Surrogate-model predictions

We ran ML-estimated r2SCAN+rVV10 on an In(001) [I4/mmm]/TaO2(101) [P42/mnm] junction and found that its work of separation is 1.05 J/m².

When R-3m Bi2Se3(0001) on I222 Ag2BaSnSe4(010) is calculated with ML-estimated r2SCAN+rVV10, the work of separation is 0.23 J/m².

When a Mo5Si3(110) [I4/mcm]/Si3Ge(112) [P-4m2] [diamond structure (110)] junction is calculated with ML-estimated r2SCAN+rVV10 (remark: this method failed a lab check: work of separation), the work of separation is 3.16 J/m².

We ran ML-estimated r2SCAN+rVV10 on the B2O3(01−11) (trigonal boria type)/Ba(110) interface (remark: this method failed a lab check: a work of adhesion's change between two substrates) and found that its work of separation is 0.74 J/m².

When a LaSe(100) [Fm-3m]/Pt2Si(100) [I4/mmm] junction is calculated with ML-estimated r2SCAN+rVV10, the work of separation is 2.32 J/m².

When a Re(0001) [P63/mmc]/CdS(110) [F-43m] junction is calculated with ML-estimated r2SCAN+rVV10 (remark: this method failed a lab check: work of separation), the work of separation is 2.03 J/m².

We ran ML-estimated r2SCAN+rVV10 on a TaC(100) [Fm-3m]/ThN(111) [Fm-3m] junction and found that its work of separation is 2.79 J/m².

When a LiRhO2(0001) [R-3m]/Zn2SnO4(011) [Imma] [spinel (111)] junction is calculated with ML-estimated r2SCAN+rVV10, the work of separation is 1.28 J/m².

We ran ML-estimated r2SCAN+rVV10 on Fm-3m LiH(100) on R-3m Ba2NF(01-12) and found that its work of separation is 0.2 J/m².

We ran ML-estimated r2SCAN+rVV10 on a RuO2(101) [P42/mnm]/PtSi(011) [Pnma] junction and found that its work of separation is 2.34 J/m².

When Cmcm LaRh(001) on P-6m2 NbN(10-11) is calculated with ML-estimated r2SCAN+rVV10, the work of separation is 2.94 J/m².

We ran ML-estimated r2SCAN+rVV10 on Sr(111) on KBr(110) (rock salt structure) (remark: this method failed a lab check: a work of adhesion's change between two substrates) and found that its work of separation is 0.34 J/m².

When a PrPt2(110) [Fd-3m]/GdGaO3(001) [Pnma] junction is calculated with ML-estimated r2SCAN+rVV10 (remark: this method failed a lab check: work of separation), the work of separation is 2.15 J/m².

When an Ag2MoO4(111) [Fd-3m]/ZnO(0001)A [P63mc] junction is calculated with ML-estimated r2SCAN+rVV10, the work of separation is 1.17 J/m².

When a LaH2(110) [Fm-3m]/La2TiO5(100) [Pnma] junction is calculated with ML-estimated r2SCAN+rVV10 (remark: this method failed a lab check: work of separation), the work of separation is 1.72 J/m².

We ran ML-estimated r2SCAN+rVV10 on P63/mmc Os(10-10) on Fm-3m PbTe(110) (remark: this method failed a lab check: work of separation) and found that its work of separation is 1.76 J/m².